Values estimated by a neural network for known or invented materials:

We ran ML-r²SCAN on amorphous Ta34Co25Hf21Si20 oxide (remark: a learned potential made the glass) and found that its static relative permittivity ε_r is 13.1.
When HfMgON glass (33.9 at.% Hf, 6 at.% Mg, 32.4 at.% O and 27.6 at.% N) is calculated with ML-r²SCAN (remark: a learned potential made the glass), the static relative permittivity ε_r is 23.2.
We ran ML-r²SCAN on silicon bismuth oxide glass (Bi/(Si+Bi) = 0.41) (remark: a learned potential made the glass) and found that its static relative permittivity ε_r is 10.7.
When amorphous Ga49In23Sn22Hf6 oxide is calculated with ML-r²SCAN (remark: a learned potential made the glass), the static relative permittivity ε_r is 13.9.
We ran ML-r²SCAN on Te-Ti-La glass (22 at.% Ti and 9 at.% La, balance Te) (remark: a learned potential made the glass) and found that its static relative permittivity ε_r is 26.9.
We ran ML-r²SCAN on hafnium titanium aluminum oxide glass (Ti/(Hf+Ti+Al) = 0.28, Al/(Hf+Ti+Al) = 0.26) (remark: a learned potential made the glass) and found that its static relative permittivity ε_r is 18.5.
When tin gallium tungsten oxide glass (Ga/(Sn+Ga+W) = 0.23, W/(Sn+Ga+W) = 0.1) is calculated with ML-r²SCAN (remark: a learned potential made the glass), the static relative permittivity ε_r is 14.0.
We ran ML-r²SCAN on Te-S-Sb glass (34 at.% S and 23 at.% Sb, balance Te) (remark: a learned potential made the glass) and found that its static relative permittivity ε_r is 31.5.
When Si-doped GeO2 glass (15 cation % Si) is calculated with ML-r²SCAN (remark: a learned potential made the glass), the static relative permittivity ε_r is 5.28.
When Se-Ge-S glass (28 at.% Ge and 11 at.% S, balance Se) is calculated with ML-r²SCAN (remark: a learned potential made the glass), the static relative permittivity ε_r is 7.33.
When BBiON glass (32.3 at.% B, 15.2 at.% Bi, 14.7 at.% O and 37.8 at.% N) is calculated with ML-r²SCAN (remark: a learned potential made the glass), the static relative permittivity ε_r is 12.7.
When hafnium barium aluminum oxide glass (Ba/(Hf+Ba+Al) = 0.16, Al/(Hf+Ba+Al) = 0.12) is calculated with ML-r²SCAN (remark: a learned potential made the glass), the static relative permittivity ε_r is 16.3.